Within ML-r2SCAN meta-GGA, Ti2RhInCu2Al2 (P-4m2) is found to have an interband part of Im ε(ω) at a photon energy of 1.5 eV of 27.1. Within ML-r2SCAN meta-GGA, tetragonal LiSn2Bi2H4Pd (P4mm) is found to have an interband part of Im ε(ω) at a photon energy of 1.5 eV of 14.5. Within ML-r2SCAN meta-GGA, tetragonal LaPd2Y9 (I41/amd) is found to have an interband part of Im ε(ω) at a photon energy of 1.5 eV of 23.8. tetragonal NbCoZnGe (I-4m2) was studied in ML-r2SCAN meta-GGA, where its interband part of Im ε(ω) at a photon energy of 1.5 eV equals 26.8. Within ML-r2SCAN meta-GGA, tetragonal NiCu2GaB (P4/mmm) is found to have an interband part of Im ε(ω) at a photon energy of 1.5 eV of 21.8. Within ML-r2SCAN meta-GGA, hexagonal CaLaMgMo (P63/mmc) is found to have an interband part of Im ε(ω) at a photon energy of 1.5 eV of 22.4. Ag2Sc2Sn2O (I4/mmm) was studied in ML-r2SCAN meta-GGA, where its interband part of Im ε(ω) at a photon energy of 1.5 eV equals 19.6. Within ML-r2SCAN meta-GGA, La2ScIn3P2Rh (P4/n) is found to have an interband part of Im ε(ω) at a photon energy of 1.5 eV of 18.3. monoclinic TiNb2Se6 (C2/m) was studied in ML-r2SCAN+rVV10, where its interband part of Im ε(ω) at a photon energy of 1.5 eV equals 12.2. Within ML-r2SCAN meta-GGA, rhombohedral YIrPd2Ga4 (R-3m) is found to have an interband part of Im ε(ω) at a photon energy of 1.5 eV of 19.3. Within ML-r2SCAN meta-GGA, tetragonal Zr18Mo2AsPd3 (I4/mmm) is found to have an interband part of Im ε(ω) at a photon energy of 1.5 eV of 32.9. trigonal Sc2Nb3Al3Au8 (P3) was studied in ML-r2SCAN meta-GGA, where its interband part of Im ε(ω) at a photon energy of 1.5 eV equals 27.1. Within ML-r2SCAN meta-GGA, YAuAl4 (Cmcm) is found to have an interband part of Im ε(ω) at a photon energy of 1.5 eV of 33.3. Within ML-r2SCAN meta-GGA, tetragonal Y5Au4Pt (P4/mmm) is found to have an interband part of Im ε(ω) at a photon energy of 1.5 eV of 6.5. orthorhombic SrRh2Au5 (Immm) was studied in ML-r2SCAN meta-GGA, where its interband part of Im ε(ω) at a photon energy of 1.5 eV equals 24.6. Within ML-r2SCAN meta-GGA, tetragonal BaY4Ga5 (P4/mmm) is found to have an interband part of Im ε(ω) at a photon energy of 1.5 eV of 32.5.